# Surrogate-model predictions

Formula; Symmetry; Functional; cv at 298 K [kJ/(kg K)]
C17H15N2O2; Cc, monoclinic; ML-r²SCAN; 1.11
Rb2PaF7; C2/c, monoclinic; ML-r²SCAN; 0.414
La4P2Te2Se; C2/m, monoclinic; ML-r2SCAN+rVV10; 0.227
TiMnAu4; P-3m1; ML-r²SCAN; 0.162
SrCaLaYIn2Bi2; F-43m, cubic; ML-r2SCAN+rVV10; 0.194
Zn2Os2O7; Fd-3m, cubic; ML-r²SCAN; 0.341
AlSiCN; P3m1; ML-r²SCAN; 0.694
Au(NH3)Cl3; P-1, triclinic; ML-r2SCAN+rVV10; 0.410
NiTe2O6F2; P-3; ML-r2SCAN+U+rVV10; 0.460
Fe2Pt3O8; C2/m, monoclinic; ML-r2SCAN+U; 0.294
Sr3Ca3Al2Ga2O12; R3c, rhombohedral; ML-r²SCAN; 0.564
BaRaAsF; P4/nmm, tetragonal; ML-r²SCAN; 0.216